Estimates for ideal, clean interfaces

Formula  Theory  Remark  Work of separation [J/m²]
AuSn(10-10)/Pd7Se4(110)  surrogate r2SCAN+rVV10  -  2.07
LuPd(111)/Rb2Se(111)  surrogate r2SCAN+rVV10  this method failed a lab check: work of separation  0.57
Cu2SiS3(010)/HfSe3(10-1)  surrogate r2SCAN+rVV10  -  0.6
MgAg(100)/Nb3Pt(100)  surrogate r2SCAN+rVV10  -  2.88
Y2C3(110)/FePt(101)  surrogate r2SCAN+rVV10  -  2.39
LiTl(100)/Ge4As2Te7(0001)  surrogate r2SCAN+rVV10  this method failed a lab check: work of separation  1.04
Ag(111)/RbHgF3(110)  surrogate r2SCAN+rVV10  this method failed a lab check: work of separation  1.14
RbI(110)/CdTe(110)  surrogate r2SCAN+rVV10  -  0.21
Pmn21 WTe2(001) on 4H SiC(10-10)  surrogate r2SCAN+rVV10  this method failed a lab check: work of separation  0.53
R-3 CaSnO3(01-12) on Pnma CuSbS2(001)  surrogate r2SCAN+rVV10  -  0.67
tetragonal MoO2(101)/Bi2O2Se(112)  surrogate r2SCAN+rVV10  this method failed a lab check: work of separation  0.83
Ta2Si(101)/NiSi(001)  surrogate r2SCAN+rVV10  -  3.8